Surrogate-model predictions for known or invented materials:

Formula; Space group; Functional; Resistivity–mean free path product (ρλ) [×10⁻¹⁶ Ω m²]
monoclinic TlReBr6; C2/c, monoclinic; ML-r2SCAN+rVV10; 107
monoclinic Ba7Ti5Al13Mo4Ir; P2_1/c, monoclinic; ML-r²SCAN; 47.9
PNb2S4; P3m1; ML-r2SCAN+rVV10; 34.1
tetragonal Hf5CdS; P4/mmm, tetragonal; ML-r²SCAN; 20.5
tetragonal NbCoIr2; P4/mmm, tetragonal; ML-r²SCAN; 13.3
tetragonal BaTi2Ge; P4bm, tetragonal; ML-r²SCAN; 38.2
hexagonal Mg2Al3; P6_3/mmc, hexagonal; ML-r²SCAN; 12.6
monoclinic V4NbIn; C2/m, monoclinic; ML-r²SCAN; 24.6
orthorhombic YSc3FeSbN; Cmcm, orthorhombic; ML-r²SCAN; 48.4
HfVSi; Pnma; ML-r²SCAN; 19.5
YErCu2Sn; Immm; ML-r²SCAN; 19.6
monoclinic Y8BeAg2; C2/m, monoclinic; ML-r²SCAN; 37.7
monoclinic Sr3Ru4Zn7; C2/m, monoclinic; ML-r²SCAN; 27.8
Ba2CuPd3Sb4; C222; ML-r2SCAN+rVV10; 21.0
monoclinic Ca2GaSi; P2_1/m, monoclinic; ML-r²SCAN; 30.4
orthorhombic CaGeFe3; Cmcm, orthorhombic; ML-r²SCAN; 21.7
Y2Zn6Ga; P-3m1; ML-r²SCAN; 13.0
cubic NiMn2S4; Fd-3m, cubic; ML-r²SCAN; 29.3
orthorhombic MnAl3Ni5; Imm2, orthorhombic; ML-r²SCAN; 13.7
Mn3NiCo12; P4/nmm; ML-r²SCAN; 9.7
monoclinic DySc2Ga2B2Rh2; C2/m, monoclinic; ML-r²SCAN; 19.8
orthorhombic Sr2AuPd; Amm2, orthorhombic; ML-r²SCAN; 21.2
Ag6Zn5; C2/m; ML-r²SCAN; 12.0
tetragonal WAlSi2; P4mm, tetragonal; ML-r²SCAN; 17.6